Surrogate-model predictions

α-quartz GeO$_{2}$ [P3$_{1}$21, No. 152], $\mathrm{C_{i}}$ migration, -2 charge state; ML-r2SCAN; migration barrier: 1.77 eV
ZB AsGa, $\mathrm{Cu_{Ga}}$–$\mathrm{Mg_{Ga}}$ complex; ML-predicted HSE06; complex binding energy for $\mathrm{Cu_{Ga}}$ (q = -2) + $\mathrm{Mg_{Ga}}$ (q = -1) -> ($\mathrm{Cu_{Ga}}$–$\mathrm{Mg_{Ga}}$) (q = -3) (energy released on pairing): -0.55 eV
HfO$_{2}$ [Pca2$_{1}$, No. 29], $\mathrm{C_{O}}$–$\mathrm{Sn_{Hf}}$ complex; ML-estimated HSE06 (remark: shallow levels aren't counted); (4+/2+) charge transition level above the VBM: 2.78 eV
bixbyite In$_{2}$O$_{3}$, $\mathrm{As_{In}}$–$\mathrm{B_{In}}$ complex; ML-predicted HSE06; complex binding energy for $\mathrm{As_{In}}$ (q = 0) + $\mathrm{B_{In}}$ (q = 0) -> ($\mathrm{As_{In}}$–$\mathrm{B_{In}}$) (q = 0) (energy released on pairing): 0.54 eV
rutile O$_{2}$Ti [P4$_{2}$/mnm, No. 136], diffusion of Ti-site Ca via Ti vacancies, -6 charge state; estimated r2SCAN; migration barrier: 1.88 eV
θ-Al$_{2}$O$_{3}$ [C2/m, No. 12], $\mathrm{As_{i}}$ migration, +5 charge state; estimated HSE06; migration barrier: 2.22 eV
cubic O$_{3}$Sc$_{2}$, $\mathrm{O_{Sc}}$–$\mathrm{V_{Sc}}$ complex; surrogate HSE06 (remark: shallow levels aren't counted); (4-/6-) charge transition level above the VBM: 4.79 eV
β-Ga$_{2}$O$_{3}$ [C2/m, No. 12], $\mathrm{Cl_{O}}$–$\mathrm{C_{i}}$ complex; estimated HSE06; complex binding energy for $\mathrm{Cl_{O}}$ (q = +1) + $\mathrm{C_{i}}$ (q = +2) -> ($\mathrm{Cl_{O}}$–$\mathrm{C_{i}}$) (q = +3) (energy released on pairing): -1 eV
tetragonal O$_{2}$Zr [P4$_{2}$/nmc, No. 137], $\mathrm{K_{i}}$ migration, +1 charge state; ML-predicted r2SCAN; migration barrier: 1.61 eV
hexagonal BN, $\mathrm{P_{B}}$–$\mathrm{O_{i}}$ complex; ML-predicted HSE06; complex binding energy for $\mathrm{P_{B}}$ (q = 0) + $\mathrm{O_{i}}$ (q = -2) -> ($\mathrm{P_{B}}$–$\mathrm{O_{i}}$) (q = -2) (energy released on pairing): 1.9 eV
β-Si3N4 [P63/m], Cd on Si's site next to interstitial O; ML-predicted HSE06 (remark: shallow levels aren't counted); (1-/2-) charge transition level above the VBM: 1.92 eV
diamond cubic Si, $\mathrm{Ge_{Si}}$–$\mathrm{Be_{i}}$ complex; surrogate HSE06; complex binding energy for $\mathrm{Ge_{Si}}$ (q = 0) + $\mathrm{Be_{i}}$ (q = 0) -> ($\mathrm{Ge_{Si}}$–$\mathrm{Be_{i}}$) (q = 0) (energy released on pairing): 0.09 eV
HfO$_{4}$Zr [Pc, No. 7], $\mathrm{Be_{Zr}}$–$\mathrm{N_{i}}$ complex, compositionally ordered alloy; estimated HSE06 (remark: shallow levels aren't counted); (1+/0) charge transition level above the VBM: 1.94 eV
4H-CSi, $\mathrm{Cd_{C}}$–$\mathrm{O_{i}}$ complex; estimated HSE06 (remark: shallow levels aren't counted); (0/1-) charge transition level below the CBM: 1.36 eV
zinc-blende InP [F-43m], Ga on In's site next to Re on In's site; ML-estimated HSE06; complex binding energy for $\mathrm{Ga_{In}}$ (q = 0) + $\mathrm{Re_{In}}$ (q = +2) -> ($\mathrm{Ga_{In}}$–$\mathrm{Re_{In}}$) (q = +2) (energy released on pairing): -0.02 eV
wurtzite AlN [P6$_{3}$mc, No. 186], $\mathrm{Ge_{Al}}$–$\mathrm{In_{Al}}$ complex; ML-HSE06; complex binding energy for E$_{F}$ at the CBM (energy released on pairing): 0.17 eV
α-quartz SiO2 [P3221], B on Si's site next to a vacancy of Si; surrogate HSE06; complex binding energy for $\mathrm{B_{Si}}$ (q = -1) + $\mathrm{V_{Si}}$ (q = 0) -> ($\mathrm{B_{Si}}$–$\mathrm{V_{Si}}$) (q = -1) (energy released on pairing): 0.84 eV
diamond-cubic Ge [Fd$\bar{3}$m, No. 227], $\mathrm{F_{i}}$–$\mathrm{Li_{i}}$ complex; surrogate HSE06; complex binding energy for E$_{F}$ at the VBM (energy released on pairing): 0.31 eV
SrTiO3 [I4/mcm], Cu migration by the interstitial mechanism, tetragonal, charge +3; ML-predicted HSE06; migration barrier: 1.77 eV
tetragonal rutile O$_{2}$Sn, $\mathrm{F_{O}}$–$\mathrm{P_{O}}$ complex; estimated HSE06; complex binding energy for E$_{F}$ at midgap (energy released on pairing): -0.19 eV
tungstenite (S$_{2}$W) [P6$_{3}$/mmc, No. 194], $\mathrm{Ga_{S}}$–$\mathrm{O_{i}}$ complex; ML-HSE06 (remark: shallow levels aren't counted); (1+/0) charge transition level above the VBM: 0.4 eV
zinc-blende GeSi, $\mathrm{As_{Si}}$–$\mathrm{O_{Si}}$ complex, compositionally ordered alloy; ML-HSE06 (remark: shallow levels aren't counted); (0/1-) charge transition level above the VBM: 0.75 eV
zinc-blende ZnSe [F-43m], Ta on Zn's site next to interstitial Cr; ML-HSE06 (remark: shallow levels aren't counted); (2+/1+) charge transition level below the CBM: 1.33 eV
α-GaN, $\mathrm{Ca_{Ga}}$–$\mathrm{Na_{i}}$ complex; ML-HSE06; complex binding energy for $\mathrm{Ca_{Ga}}$ (q = 0) + $\mathrm{Na_{i}}$ (q = +1) -> ($\mathrm{Ca_{Ga}}$–$\mathrm{Na_{i}}$) (q = +1) (energy released on pairing): 0.31 eV